Machine-learned estimates follow: all values approximate what the named method would give, and none is a calculation or measurement. Some random noise has been added.

In this work, the Eb (neutral defects, > 0 is attractive) for a defect pair of a substitutional palladium impurity and gold at an interstitial site in diamond-cubic Ge at the ML-DFT-HSE06 level is about 1.0 eV.
The binding energy E_b (neutral defects, energy released on pairing) that ML-DFT-HSE06 assigns to an interstitial sodium atom neighboring a ruthenium atom occupying a silicon lattice site (Na_i–Ru_Si) in zincblende SiGe (ordered arrangement of the alloy atoms) is 1.46 eV.
Checked the ML-DFT-HSE06 interstitial-to-cluster binding energy for a vacancy whose nearest neighbours include three Al in germanium (Ge) after capturing a single hafnium interstitial (remark: all defects neutral) and got about 1.79 eV.
Modelling an interstitial Ru atom adjacent to a substitutional Se impurity (Ruᵢ–Se_Ge) in α-Ge with ML-DFT-HSE06, one finds that the complex binding energy (positive if bound) for neutral pair from neutral constituents is 1.1 eV.
For the Ti_i defect trapped by a vacancy with three Bi on neighbouring lattice sites in diamond-cubic Ge, we find the ML-DFT-HSE06 attachment energy (one extra neutral interstitial joining a neutral cluster, positive if bound) to be 1.10 eV.
As for the vacancy-centred N2V cluster in α-germanium with one gold atom in an interstitial position attached, the capture energy (drop in energy on adding one neutral interstitial to the neutral cluster) with ML-DFT-HSE06 comes out at about 4.19 eV.
